Estimated by a model fitted to DFT

Compound & Symmetry & Case & Functional & Remark & Result \\
\hline
diamond-cubic germanium & Fd-3m, cubic & defect pair of a vanadium interstitial and a substitutional sulfur impurity & surrogate HSE06 & - & Eb (positive = bound) for (S_Ge–vanadium_i)^× formed from S_Ge^× + vanadium_i^× 1.42 eV \\
HfO2 & Pca21 & Se on O's site next to Se on O's site & ML-predicted HSE06 & shallow levels aren't counted & trap level Et − Ev (6+/4+) 0.68 eV \\
β-trisilicon tetranitride & - & defect pair of substitutional indium on the silicon site and substitutional carbon on the silicon site & ML-estimated HSE06 & - & Eb (positive = bound) for (C_Si–In_Si)^• formed from C_Si^• + In_Si^× 1.02 eV \\
Si2N2O (disilicon dinitride oxide) & Cmc21, orthorhombic & defect pair of a nickel interstitial and substitutional lutetium on the silicon site & surrogate HSE06 & - & Eb (positive = bound) for EF = Ev + Eg/2 0.55 eV \\
3C-carborundum & F-43m, cubic & v_Si-mediated I_Si diffusion, doubly negative & surrogate HSE06 & - & migration barrier 4.16 eV \\
cubic BAs & F-43m & Al on B's site next to Na on B's site & ML-HSE06 & - & Eb (positive = bound) for (Al_B–Na_B)′′ formed from Al_B^× + Na_B′′ -0.01 eV \\
zinc-blende InP & F-43m & Be on In's site next to Li on In's site & surrogate HSE06 & - & Eb (positive = bound) for (Be_In–Li_In)′′ formed from Be_In′ + Li_In′ -0.09 eV \\
alpha-Al2O3 & R-3c & Ge on Al's site next to interstitial Cr & estimated HSE06 & - & Eb (positive = bound) for (Ge_Al–Cr_i)′ formed from Ge_Al′ + Cr_i^× 1.12 eV \\
wurtzite GaN & P63mc & Br on N's site next to In on Ga's site & surrogate HSE06 & - & Eb (positive = bound) for n-type limit, EF = Ec 0.14 eV \\
w-aluminium nitride & - & defect pair of a carbon interstitial and substitutional iron on the aluminum site & estimated HSE06 & - & Eb (positive = bound) for (Fe_Al–C_i)′ formed from Fe_Al′ + C_i^× 1.32 eV \\
Mo & Im-3m & Br migration by the vacancy mechanism, bcc, on Mo's site, paired with a vacancy of Mo & ML-predicted r2SCAN & - & migration barrier 1.51 eV \\
diamond-cubic elemental silicon & Fd-3m, cubic & arsenic diffusing interstitially, triply positive & estimated r2SCAN & - & migration barrier 1.37 eV \\
α-quartz SiO2 & P3221 & Ca on Si's site next to Sc on Si's site & ML-predicted HSE06 & - & Eb (positive = bound) for neutral defects 2.17 eV \\
zircon-type ZrSiO4 & I41/amd, tetragonal & platinum diffusing interstitially, singly positive & surrogate r2SCAN & - & migration barrier 0.71 eV \\
HfZrO4 & Pc & Ta migration by the interstitial mechanism, ordered ferroelectric, charge +3 & estimated r2SCAN & - & migration barrier 2.29 eV \\
beta-gallia & C2/m, monoclinic & defect pair of a hydrogen interstitial and a beryllium interstitial & ML-HSE06 & shallow levels aren't counted & trap level Et − Ev (3+/1+) 3.56 eV \\
monoclinic ZrO2 & P21/c & As on O's site next to Ti on Zr's site & ML-HSE06 & shallow levels aren't counted & trap level Et − Ev (7+/5+) 0.85 eV \\
CaF2 (calcium difluoride) & Fm-3m, cubic & defect pair of substitutional nitrogen on the fluorine site and substitutional carbon on the fluorine site & ML-HSE06 & shallow levels aren't counted & trap depth Ec − Et (4+/3+) 6.52 eV \\
BN & F-43m & Zn on B's site next to interstitial Cr & ML-HSE06 & - & Eb (positive = bound) for (Zn_B–Cr_i)^× formed from Zn_B′ + Cr_i^• 1.42 eV \\
InGaZnO4 (indium gallium zinc oxide) & P2/m, monoclinic & defect pair of substitutional iron on the zinc site and substitutional iron on the zinc site, atomically ordered alloy & estimated HSE06 & shallow levels aren't counted & trap depth Ec − Et (1+/0) 0.78 eV \\
SnO2 & P42/mnm & Ge migration by the interstitial mechanism, rutile, charge +4 & ML-predicted HSE06 & - & migration barrier 0.52 eV \\
ZnTe & F-43m & In migration by the interstitial mechanism, zinc-blende, charge +3 & ML-predicted HSE06 & - & migration barrier 1.15 eV \\
2H-WSe2 & P63/mmc & Ga on W's site next to interstitial C & ML-estimated HSE06 & - & Eb (positive = bound) for (Ga_W–C_i)′ formed from Ga_W′′ + C_i^• 2.51 eV \\
C & Fd-3m & vacancy of C next to interstitial Cl & surrogate HSE06 & shallow levels aren't counted & trap level Et − Ev (1-/2-) 5.29 eV \\